These calculated values have been blurred a little, so none is exact

α-GaN, Li on Ga's site next to Sc on Ga's site by approximate HSE06 => ε(0/-1) above the valence band maximum 0.36 eV
wurtzite ZnO, S at a site normally held by O and substitutional Na on the Zn site side by side by approximate HSE06 => +3/+1 ionization level above the VBM 1.03 eV
β-Si3N4, nearest-neighbor pair of a vacancy on the N site and C replacing a Si atom by approximate HSE06 (remark: C_Si–v_N can rearrange into a lower defect) => +3/+1 level, VBM-referenced 0.83 eV
bulk 2H-MoS2, Se_S-V_Mo complex by approximate HSE06 => (-1/-2) level measured from the valence band maximum 0.71 eV
wurtzite AlN (P63mc), Ti on Al's site by approximate HSE06 => thermodynamic charge transition level (+1/0) from the valence band 3.39 eV
monoclinic HfO2, substitutional C on the O site directly beside one La atom in place of a host Hf atom by approximate HSE06 => ε(-2/-3) − E_V 3.89 eV
HfZrO4 (Pc), 1NN complex of Ti at a site normally held by Hf with Al occupying one Zr site, an ordered alloy by approximate HSE06 => -1/-2 charge-state transition energy above the VBM 3.71 eV
cubic Y2O3 (Ia-3), N_O-V_O pair by approximate HSE06 => E(-1/-2) − E_VBM 5.61 eV
cubic BN, complex of Si in place of one B atom and a vacant B site by approximate HSE06 => transition level for 0/-1 relative to the VBM 1.86 eV
bixbyite In2O3, Al_In substitutional defect next to Al occupying one In site by approximate HSE06 => transition level above valence band (+1/0) 0.17 eV
monoclinic ZrO2 (P21/c), Cl on O's site next to Y on Zr's site by approximate HSE06 (remark: the host may rearrange around Cl_O–Y_Zr(+2)) => thermodynamic +4/+2 level above the valence band 0.05 eV
bixbyite Sc2O3, complex of N substituting for O and the Si-on-Sc substitution at nearest-neighbour separation by approximate HSE06 => energy of the +3/+2 transition above the valence band top 1.83 eV